Machine-learning estimates, not calculations

3C-SiC, first-neighbour pair formed by one B atom in place of a host Si atom and the Pt-on-Si substitution / estimated HSE06 / binding energy (Fermi level at the conduction band's bottom) -0.4 eV
diamond, S_C-Na_i pair / ML-predicted HSE06 / Fermi-level-dependent binding energy at the conduction band's bottom 3.01 eV
zinc-blende SiGe, Pt on the Ge site next to an extra, interstitial N atom, an ordered alloy / ML-predicted HSE06 / binding energy of the complex formed via Pt_Ge(0) + N_i(0) → Pt_Ge–N_i(0) 1.01 eV
silicon, nearest-neighbour pair of In at a site normally held by Si and an interstitial K atom / estimated HSE06 / binding energy evaluated at the valence band's top 0.47 eV
ferroelectric orthorhombic HfO2, As_O-Cd_Hf pair / ML-estimated HSE06 / pair binding energy for a Fermi level at the conduction band's bottom -0.02 eV
wurtzite ZnO, Al_Zn-Ta_Zn complex / ML-estimated HSE06 / binding energy (positive if they attract) (Al_Zn(+1) + Ta_Zn(+1) → Al_Zn–Ta_Zn(+2)) -0.5 eV
tetragonal SrTiO3, one In atom in place of a host Ti atom next to a single Al atom replacing Ti / ML-estimated HSE06 / complex binding energy for total charge -2 -0.13 eV
corundum (Al2O3), complex of a Ba_Al substitution and a C_Al substitution / surrogate HSE06 / binding energy (positive if they attract) (Fermi level at mid-gap) 1.67 eV